Estimated by a model fitted to DFT

ML-estimated HSE06 gives N at a site normally held by O and Re at a site normally held by Zr on neighbouring sites in monoclinic ZrO2 a binding energy associated with N_O(-1) + Re_Zr(+2) → N_O–Re_Zr(+1) of 1.18 eV.
ML-predicted HSE06 predicts that a single N atom replacing O next to Sc substituting for Hf in monoclinic HfO2 has a binding energy (positive if they attract) (N_O(-1) + Sc_Hf(-1) → N_O–Sc_Hf(-2)) of -0.4 eV.
estimated HSE06 predicts that the nearest-neighbour configuration of one Fe atom in an interstitial position and one Sn atom in place of a host C atom in 4H-SiC [P63mc] has a binding energy (positive if they attract) (Sn_C(0) + Fe_i(+1) → Sn_C–Fe_i(+1)) of 0.31 eV.
ML-predicted HSE06 predicts that Li at a site normally held by Ga paired with one Hf atom in place of a host Ga atom at nearest-neighbour distance in wurtzite GaN [P63mc] has a charge-conserving binding energy for Hf_Ga(+1) + Li_Ga(0) → Hf_Ga–Li_Ga(+1) of 0.29 eV.
estimated HSE06 gives Mg occupying one Ga site and Si on the O sublattice on neighbouring sites in β-Ga2O3 an energy lowering upon pairing, Mg_Ga(-1) + Si_O(+2) → Mg_Ga–Si_O(+1) of 1.02 eV.
ML-estimated HSE06 predicts that iron at an aluminum site next to a Fe_La substitution in rhombohedral LaAlO3 has a binding energy, neutral complex from neutral partners of 0.34 eV.
surrogate HSE06 gives the As monovacancy directly beside Mo occupying one Ga site in ZB GaAs a charge-neutral pair binding energy of 1.56 eV.
ML-HSE06 gives the N_i defect next to the Ni_i defect in c-BAs a binding energy when E_F lies at the valence band's top of 0.58 eV.
estimated HSE06 predicts that a nearest-neighbor pair of P replacing an O atom and C at an O site in low quartz (SiO2) has a fixed-charge binding energy (q = -3) of -0.62 eV.
ML-predicted HSE06 predicts that Ag at a site normally held by Si immediately neighbouring Sn substituting for Si in diamond cubic Si has a stabilization energy of the pair in Ag_Si(0) + Sn_Si(0) → Ag_Si–Sn_Si(0) of 0.29 eV.
surrogate HSE06 gives the Cl interstitial and Al on the Mo sublattice on neighbouring sites in 2H-MoS2 a binding energy of the complex formed via Al_Mo(-2) + Cl_i(+1) → Al_Mo–Cl_i(-1) of 1.69 eV.
surrogate HSE06 gives one C atom in an interstitial position and the Li interstitial on neighbouring sites in hexagonal BN a binding energy at E_F = the conduction band's bottom of 3.25 eV.
ML-estimated HSE06 gives Ge at a site normally held by Al directly beside the N-on-Al substitution in wurtzite AlN a binding energy when E_F lies at the valence band's top of -0.88 eV.
surrogate HSE06 gives Te on Ge's site next to interstitial Cu in diamond-cubic Ge [Fd-3m] a binding energy (positive if they attract) (between neutral defects) of 0.01 eV.
ML-HSE06 predicts that the nearest-neighbour configuration of one Co atom in an interstitial position and C occupying one Si site in orthorhombic Si2N2O has a fixed-charge binding energy for C_Si(0) + Co_i(+1) → C_Si–Co_i(+1) of 0.81 eV.
ML-HSE06 gives Ag on Zn's site next to Se on O's site in wurtzite ZnO [P63mc] a pair binding energy (Ag_Zn(-1) + Se_O(0) → Ag_Zn–Se_O(-1)) of 0.2 eV.